Approximate values: calculated results with some random noise added.

Approximate r²SCAN (VASP, relaxed, spin orbit: False) puts the change in electron Schottky barrier height for the In-doped a-Ni0.50Ge0.50/Ge contact (sample 1, dopant on Ge site 1 in plane 2, with 4 Ge neighbors) at about 0.20 eV.
What does approximate r2SCAN give for the activation energy for diffusion of V_{Ru}-mediated W_{Ru} diffusion in hcp Ru (P63/mmc, no. 194)? about 4.89 eV.
Next is a N substitutional on O complexed with a Hf substitutional on Si in α-quartz SiO2 (P3221, no. 154), where approximate r2SCAN puts the lowest obtained energy ΔE_min at 3.53 Å defect spacing and charge -1, measured from the closest-pair configuration at about -0.6 eV.
The approximate HSE06 prediction for the relative energy E_rel on an interior Si lattice site (main interface site taken as zero) of substitutional S on Ge or Si sites at the Si0.5Ge0.5/Si(111) interface (1.95×10¹⁴/cm²) (remark: the alloy is an ordered stand-in) is 0.11 eV.
Our approximate r²SCAN+rVV10 with HSE06 band edges estimate of the conduction band discontinuity ΔEc (positive if higher in the film) for a Mg2Sn(110)/Cu3TaTe4(110) heterostructure is about -0.91 eV.
As for Pd3Co on amorphous ZrO2 (remark: a learned potential made the glass), the unrelaxed W_sep with approximate r2SCAN comes out at 1.35 J/m2.
Note on AlAs(110) with a ScIn3 overlayer (remark: this method failed its lab check): p-type Schottky barrier height with approximate r²SCAN with HSE06 band edges is about 1.26 eV.
For P in place of As at the interface of In0.5Al0.5As on In0.5Ga0.5As(001) (0.72×10¹⁴ per cm²), approximate r2SCAN gives the E_seg (relative to bulk In0.5Ga0.5As) as -0.05 eV.
In the case of substitutional C on Ge or Si sites at the Si0.5Ge0.5/Si(001) interface (1.69×10¹⁴/cm²) (remark: the alloy is an ordered stand-in), the interface segregation energy E_seg with respect to bulk Si from approximate r2SCAN is -0.01 eV.
Method: approximate PBE0; property: E(2-/3-) - E_VBM; structure: C on N's site next to a vacancy of B in BN (F-43m) (remark: C_N–v_B(-3) may not be converged; C_N–v_B can rearrange into a lower defect); value: 4.30 eV.
If approximate r²SCAN with HSE06 band edges is used for a film of PtTa on a-ZrO2 (remark: a learned potential made the glass; doubtful), the resulting p-type Schottky barrier height is about 3.7 eV.
The approximate r2SCAN prediction for the impurity-vacancy binding energy (positive for attraction) of Nb migration by the vacancy mechanism in Au (Fm-3m, fcc, on Au's site, paired with a vacancy of Au) is 0.11 eV.
In the approximate r2SCAN description of V_{N}-mediated P_{N} diffusion in β-Si3N4 (P63/m, no. 176, q = +1) (remark: At the highest saddle the closed shell isn't the lowest electronic state), the upper bound on the 3D migration barrier is 4.5 eV.
The approximate HSE06 prediction for the E(1+/1-) - E_VBM of a La substitutional on Al complexed with a Ge substitutional on Al in α-Al2O3 is about 5.5 eV.
The predicted per-defect segregation energy for the Σ5(310) boundary of Cu co-doped with C in interstitial site 1 and O in place of Cu at the spacious site, with the compressed atomic site left vacant, using approximate r2SCAN, is about -1.08 eV.
